These calculated values have been blurred a little, so none is exact.

For S interstitial migration in hexagonal aluminum nitride (P63mc, wurtzite, -2 charge state) (remark: r2SCAN's barrier changed by +0.35 eV from the smaller supercell to the larger, so it may not be converged in the cell's size), approximate r2SCAN meta-GGA gives the 2D migration barrier in the (0 0 1) plane as 1.1 eV.
For a system consisting of triclinic HZO (001) [baddeleyite (001)] grown on hafnium oxide (010) [Pbca], the approximate r2SCAN+rVV10 with HSE06 band edges conduction band offset ΔEc (positive if lower in HfO2) is -0.3 eV.
Approximate HSE06 hybrid DFT | Ca migration by the interstitial mechanism in SiO2 (P3221, α-quartz, charge +2) | E_mig along [0 0 1] | 0.04 eV
Within approximate PBE0, the E(−/2−) - E_VBM for a F_{O}-V_{Al} pair in theta-alumina comes to 1.69 eV.
At the approximate r2SCAN meta-GGA level, the three-dimensional migration energy for Cl interstitial migration in hexagonal beryllium oxide (P63mc, wurtzite, -1 charge state) is about 1.69 eV.
